Properties predicted by machine learning for real and hypothetical materials (not calculations).

[ML-r²SCAN and HSE06] MgCuF6 (space group P-1): total infrared intensity = 2316 km/mol
[ML-r²SCAN+U and HSE06] Mg3OF5 (space group C2/m): total infrared intensity = 2439 km/mol
[ML-r2SCAN meta-GGA] Sr3SnPNO5 (space group C2): total infrared intensity = 7728 km/mol
[ML-r²SCAN+U and HSE06] Al12NiO20 (space group I23): total infrared intensity = 27386 km/mol
[ML-r2SCAN meta-GGA] NaDyW2O8 (space group C2/m): total infrared intensity = 10103 km/mol
[ML-r2SCAN meta-GGA] RaHfSi2O7 (space group P2_1/c): total infrared intensity = 9592 km/mol
[ML-r²SCAN and HSE06] Sr3Hf2CdW12O30 (space group P2_1): total infrared intensity = 31765 km/mol
[ML-r2SCAN meta-GGA] Cs3Li6La2BO9 (space group Pmmn): total infrared intensity = 11964 km/mol
[ML-r²SCAN and HSE06] Ba3MgW2O9 (space group P6_3/mmc): total infrared intensity = 14139 km/mol
[ML-r²SCAN+rVV10 and r²SCAN] PoSe3O8 (space group I4122): total infrared intensity = 10816 km/mol
[ML-r2SCAN meta-GGA] ErAgMo2O8 (space group C2/m): total infrared intensity = 10566 km/mol
[ML-r²SCAN+rVV10 and r²SCAN] NaB3As (space group P-3m1): total infrared intensity = 862 km/mol
[ML-r²SCAN+U and HSE06] V3Co3O4F8 (space group P42/mnm): total infrared intensity = 10062 km/mol
[ML-r2SCAN meta-GGA] CaGe2O5 (space group C2/c): total infrared intensity = 5981 km/mol
[ML-r²SCAN+U and HSE06] Rh2AlCrO6 (space group R3): total infrared intensity = 6942 km/mol
[ML-r²SCAN and HSE06] AgVF6 (space group P-1): total infrared intensity = 3395 km/mol
[ML-r2SCAN meta-GGA] CaMgI4O12 (space group P2_1): total infrared intensity = 10809 km/mol
[ML-r2SCAN meta-GGA] Cu3VTe3Se (space group R3m): total infrared intensity = 200 km/mol
[ML-r²SCAN+rVV10 and r²SCAN] Ba3LaSe4Br (space group I4/mcm): total infrared intensity = 1909 km/mol
[ML-r2SCAN meta-GGA] CaMg2(PO4)2 (space group P-1): total infrared intensity = 8006 km/mol
[ML-r2SCAN meta-GGA] Ag2SiF6 (space group C2/m): total infrared intensity = 2335 km/mol
[ML-r2SCAN meta-GGA] Y2Ti5Cd6O19 (space group C2): total infrared intensity = 38799 km/mol
[ML-r2SCAN meta-GGA] SrZrGe3O9 (space group P-6c2): total infrared intensity = 10309 km/mol
[ML-r²SCAN+rVV10 and r²SCAN] Na2Al2TeS3 (space group C2): total infrared intensity = 2829 km/mol
[ML-r2SCAN meta-GGA] LiLuFeH6 (space group F-43m): total infrared intensity = 6883 km/mol
[ML-r2SCAN meta-GGA] Ca2AlSbO6 (space group Fm-3m): total infrared intensity = 8063 km/mol
[ML-r2SCAN meta-GGA] CsIn8Cu7Se4N12 (space group C2): total infrared intensity = 7779 km/mol
[ML-r2SCAN meta-GGA] rhombohedral ScF3 (space group R-3c): total infrared intensity = 2083 km/mol
[ML-r2SCAN meta-GGA] Al2AsP (space group I-42d): total infrared intensity = 1755 km/mol
[ML-r²SCAN+rVV10 and r²SCAN] Cd4TeSe3 (space group P-43m): total infrared intensity = 1237 km/mol
[ML-r2SCAN meta-GGA] La2Ti2O5S2 (space group C2/m): total infrared intensity = 18877 km/mol
[ML-r2SCAN meta-GGA] Sc3AgO6 (space group P-1): total infrared intensity = 9750 km/mol